compound, symmetry, functional, remark, predicted Eg [eV]
Cs₂Zr₃ZnSn₄Os₆, P6₃, ML-hybrid DFT (HSE06), -, 0.00
Na3Ce2HfSe6, C2/m, ML-hybrid DFT (HSE06), -, 0.04
NH4Cd2ClBr4, Pnma, ML-hybrid DFT (HSE06), -, 3.93
Ga₆Si₃Ag₂Hg₂S₅, P31m, an ML model of an optimally tuned hybrid, -, 1.16
Y₂CrReAs₂O₂, P4̄m2, ML-hybrid DFT (HSE06), -, 0.00
lithium magnesium orthosilicate (Li₂MgSiO₄), Pc, ML-hybrid DFT (HSE06), -, 6.90
Mg₂In₃Ga₂Bi₃Se₁₀, R3̄m, ML-hybrid DFT (HSE06), -, 0.12
K₂TlBSe₃, P2₁/m, ML-hybrid DFT (HSE06), -, 2.58
CsHgAlAs2, Pnma, ML-HSE06+D3, -, 0.91
RbBeP, P63/mmc, ML-hybrid DFT (HSE06), -, 1.83
LaNdO₂(O₂), Cm, ML-DD-r2SCANH, 4f levels left out, 6.40
Na₆Ga₃Al₃Te₄O₂₄, C2, ML-hybrid DFT (HSE06), -, 4.39